| formula | functional | electron barrier height [eV] |
|---|---|---|
| AgMg(110) on a scandium disilicate (110) substrate | ML-r²SCAN+rVV10 with HSE06 band edges | 1.32 |
| CuPd(110) on a BaO-ended barium titanate (001) substrate | ML-r²SCAN+rVV10 with HSE06 band edges | 1.97 |
| Tl(0001) on LaInO3(100) (orthorhombic perovskite structure) | ML-r²SCAN+rVV10 with HSE06 band edges | 1.33 |
| ruthenium aluminide (110) on a scandium disilicate (110) substrate | ML-r²SCAN+rVV10 with HSE06 band edges | 1.99 |
| copper(111) on an yttrium orthosilicate (001) substrate | ML-r²SCAN+rVV10 with HSE06 band edges | 3.39 |
| gold(001) on a SrO-ended strontium titanate (001) substrate | ML-r²SCAN+rVV10 with HSE06 band edges | 1.93 |
| scandium trialuminide (111) on a Sr-ended strontium zirconate (101) substrate | ML-r²SCAN+rVV10 with HSE06 band edges | 1.03 |
| cadmium(0001) on a β-gallia-type alumina(100) substrate | ML-r²SCAN+rVV10 with HSE06 band edges | 2.41 |
| Cu(111) on AlF3(01−12) (rhombohedral trifluoride structure) | ML-r²SCAN+rVV10 with HSE06 band edges | 2.03 |
| titanium nitride (001) on an yttrium orthovanadate (110) substrate | ML-r²SCAN+rVV10 with HSE06 band edges | 0.21 |
| CuAu(101) on SiO2(101) (α-cristobalite structure) | ML-r²SCAN+rVV10 with HSE06 band edges | 4.11 |
| Re(0001) on LaOCl(001) (matlockite structure) | ML-r²SCAN+rVV10 with HSE06 band edges | 1.70 |
| CuAu(101) on a quartz-type silica(0001) substrate | ML-r²SCAN+rVV10 with HSE06 band edges | 2.75 |
| platinum(111) on a rutile-type titanium dioxide (100) substrate | ML-r²SCAN+rVV10 with HSE06 band edges | 0.58 |
| Mo(110) on Sb2O3(100) (valentinite structure) | ML-r²SCAN+rVV10 with HSE06 band edges | 1.11 |
| Pt3Sn(111) on TiO2(100) (rutile structure) | ML-r²SCAN+rVV10 with HSE06 band edges | 0.38 |
| nickel monoaluminide (110) on an yttrium orthosilicate (001) substrate | ML-r²SCAN+rVV10 with HSE06 band edges | 2.95 |
| TiAl(101) on BeO(10−10) (wurtzite structure) | ML-r²SCAN+rVV10 with HSE06 band edges | 4.84 |
| rhenium(0001) on a lithium oxide (110) substrate | ML-r²SCAN+rVV10 with HSE06 band edges | 3.39 |
| CuZn(110) on SiO2(101) (α-cristobalite structure) | ML-r²SCAN+rVV10 with HSE06 band edges | 3.99 |
| Tl(0001) on B2O3(01−11) (trigonal boria structure) | ML-r²SCAN+rVV10 with HSE06 band edges | 2.32 |
| copper(111) on a TiO2-ended barium titanate (001) substrate | ML-r²SCAN+rVV10 with HSE06 band edges | 0.00 |
| ruthenium(0001) on an α-cristobalite-type silica(111) substrate | ML-r²SCAN+rVV10 with HSE06 band edges | 4.67 |
| molybdenum(110) on a calcium tungstate (001) substrate | ML-r²SCAN+rVV10 with HSE06 band edges | 1.26 |
| titanium nitride (001) on a barium sulfate (001) substrate | ML-r²SCAN+rVV10 with HSE06 band edges | 2.44 |
| scandium trialuminide (111) on a lanthanum gallate (120) substrate | ML-r²SCAN+rVV10 with HSE06 band edges | 1.81 |
| lead(001) on a TiO2-ended barium titanate (001) substrate | ML-r²SCAN+rVV10 with HSE06 band edges | 0.03 |
| Sn(100) on HfGeO4(112) (scheelite structure) | ML-r²SCAN+rVV10 with HSE06 band edges | 2.85 |
| CuZn(110) on Li3PO4(010) (lithiophosphate structure) | ML-r²SCAN+rVV10 with HSE06 band edges | 4.50 |
| gold(111) on a lithium metasilicate (100) substrate | ML-r²SCAN+rVV10 with HSE06 band edges | 4.54 |
| Ag(001) on SrMoO4(001) (scheelite structure) | ML-r²SCAN+rVV10 with HSE06 band edges | 0.81 |